Approximate values: calculated results with some random noise added.

Using approximate dielectric-dependent hybrid with spin–orbit coupling, we find that the E_v(KTaO3) - E_v(BiGa0.25Sc0.75O3) for the interface of KTaO3 with BiGa0.25Sc0.75O3 (substrate: SrTiO3(001)) is about -1.00 eV.
Next is InAs/In0.5625Ga0.4375As on InP(001), where approximate HSE06 with spin–orbit coupling puts the E_v(InAs) - E_v(In0.5625Ga0.4375As) at 0.18 eV.
System: the interface of Zn0.9375Cd0.0625S0.375Te0.625 with AlAsSb (31.25% Sb) (substrate: InP(110)); functional: approximate HSE06 with spin–orbit coupling; E_v(Zn0.9375Cd0.0625S0.375Te0.625) - E_v(AlAs0.6875Sb0.3125): -0.36 eV.
For the interface of ZnSTe (93.75% Te) with InPSb (12.5% Sb) (substrate: CdS0.5625Se0.4375(110)), the approximate HSE06 with spin–orbit coupling E_v(ZnS0.0625Te0.9375) - E_v(InP0.875Sb0.125) is about 0.26 eV.
The approximate HSE06 with spin–orbit coupling functional places the E_v(In0.1875Al0.3125Ga0.5P) - E_v(GaP) for the interface of In0.1875Al0.3125Ga0.5P with GaP (substrate: GaP(001)) at -0.03 eV.
